compound & functional & valence offset (film less substrate) [eV] \\
\hline
Pca2$_1$ Bi$_2$MoO$_6$ (120)/P6$_3$/mmc WSe$_2$ (0001) interface & ML-r²SCAN+rVV10 with HSE06 band edges & -2.0 \\